Calculated results with some random noise added

Calculations on a Hf_Al substitution beside Hf at an Al site in theta-Al2O3 with approximate HSE06 yield a E(+2/+1) − E_VBM of 4.86 eV.